Values estimated by a neural network for possibly hypothetical materials (not first-principles results)

NbSeOF7 [Pnma] by ML-r2SCAN+rVV10 → formation energy -2.7 eV/atom
AsKS₂ [P2₁/c] by ML-HSE06+D3 → formation energy -0.7 eV/atom
Hf-Mn-Ni compound HfMn₃Ni₂ [P2₁/m] by ML-DFT (r2SCAN) → formation energy -0.2 eV/atom
Ta-Cr-Mo compound TaCr₁₄Mo [Cmmm] by ML-DFT (r2SCAN) → formation energy 0.1 eV/atom
Ta4NbRu5 [P4/mmm] by ML-DFT (r2SCAN) → formation energy -0.3 eV/atom
barium strontium gallium nitride BaSr₂GaN₃ [P6₃/m] by ML-r2SCAN+rVV10 → formation energy -0.8 eV/atom
C₁₂H₁₀KO₆S₂ [C2/c] by ML-r2SCAN+rVV10 → formation energy -0.4 eV/atom
GeNdO₆Ta [P312] by ML-hybrid DFT (HSE06) → formation energy -2.8 eV/atom
ordered TiI₁.₅Cl₁.₅ [Pm] by ML-r2SCAN+U+rVV10 → formation energy -1.4 eV/atom
Ge₃Mg₂Rh₂Zn₃ [Pm] by ML-DFT (r2SCAN) → formation energy -0.3 eV/atom
gallium silicide Ga₈Si [Pmna] by ML-DFT (r2SCAN) → formation energy 0.1 eV/atom
Al₇Co₂Pt₂ThY₄ [Pm] by ML-DFT (r2SCAN) → formation energy -0.7 eV/atom